Properties predicted by machine learning for real and hypothetical materials (not calculations)

CsTmTe₂ (R-3m) / ML-r²SCAN+rVV10 and r²SCAN / wavenumber of the most intense infrared band: 107 cm-1
Cs₂Ca₂Br₃F₃ (Pccm) / ML-r²SCAN+U and HSE06 / wavenumber of the most intense infrared band: 348 cm-1
Ca₂HO₂F₂ (I4/mmm) / ML-PBEsol+U / wavenumber of the most intense infrared band: 649 cm-1
HfSi₇TeRh₁₄Se₃₆ (P-1) / ML-r²SCAN+rVV10 and r²SCAN / wavenumber of the most intense infrared band: 398 cm-1
TaTi₆FeW₂O₂₀ (C2/m) / ML-r²SCAN and HSE06 / wavenumber of the most intense infrared band: 249 cm-1
SrLi₂SnS₄ (P2₁) / ML-r²SCAN+rVV10 and r²SCAN / wavenumber of the most intense infrared band: 326 cm-1
ZnMoF₇ (P2₁) / ML-r²SCAN+U and HSE06 / wavenumber of the most intense infrared band: 557 cm-1
RaSrTiS4 (P21/m) / ML-r²SCAN+rVV10 and r²SCAN / wavenumber of the most intense infrared band: 438 cm-1
CuHgAlS₃ (Cm) / ML-r2SCAN / wavenumber of the most intense infrared band: 407 cm-1
CsIn₃F₁₀ (Pmma) / ML-r2SCAN / wavenumber of the most intense infrared band: 463 cm-1
LaSN₃ (P1) / ML-r2SCAN / wavenumber of the most intense infrared band: 1094 cm-1
MgPdO₃ (R3c) / ML-r2SCAN / wavenumber of the most intense infrared band: 572 cm-1
ordered InTe₀.₇₅Se₁.₂₅ (Cc) / ML-r²SCAN+rVV10 and r²SCAN / wavenumber of the most intense infrared band: 148 cm-1
Ge₈H₈Br₂CoN₂S₂ (C2/c) / ML-r²SCAN+rVV10 and HSE06 / wavenumber of the most intense infrared band: 1677 cm-1
LuCuW₂I₈ (P2/c) / ML-r2SCAN / wavenumber of the most intense infrared band: 153 cm-1
Sr₂MnCoWO₈ (F222) / ML-r²SCAN+U and HSE06 / wavenumber of the most intense infrared band: 579 cm-1